Formula	Symmetry	Method	R(450 nm) [%]
KSr7CaAs5	P2/c	ML-r2SCAN+rVV10	30.8
Pd2PtTe2	Ibam	ML-r2SCAN	50.2
Sn3Mn2Ge3	Cmcm	ML-r2SCAN	63.7
Pd5B2P	I4/mcm	ML-r2SCAN	47.1